Estimates, from a fitted model

Table. ML-estimated enthalpy of formation [eV/atom].
NiH6SeO7, -1.03
Cu3N4, 0.59
Pm-3m P2FePd, -0.46
tin ditelluride (SnTe2), -0.21
Pt2TiAl, -0.91
Fd-3m Yb2Zr2O7, -3.76
Y0.98Er0.02H2.9, -0.64
Tl5Se3, -0.32
IrSm, -0.64
Co3Pr2SrCl3O10, -2.16
YbMoP3, -0.85
Pnma TlSr2, -0.38
AsNO, -0.47
I4/mmm Fe7Ge, -0.05
Ga3Ca5, -0.42
P63mc NiNa6O4, -1.48